Values estimated by a neural network for known or invented materials (not calculations):

| Compound | Space group | Theory | Magnetic moment [μB per atom] |
|---|---|---|---|
| Ta2SrCoZn | Cm | ML-r2SCAN | 0.00 |
| Ga8 O48 Se16 Sn1 Sr3 | P1 | ML-HSE06 | 0.00 |
| Cu3Ag3Bi3GeSi6P12 | R3m | ML-HSE06 | 0.00 |
| YPt2Au3 | P-62m | ML-r2SCAN | 0.00 |
| Y2W2O7 | Fd-3m | ML-r2SCAN | 0.37 |
| BaSrCaZn3Si3O12 | P-1 | ML-r2SCAN | 0.00 |
| Ag4 Na1 Se6 Si1 Sr4 | Imma | ML-r2SCAN | 0.00 |
| Co6 O4 Se8 Te3 | Pm | ML-r²SCAN+rVV10 | 0.00 |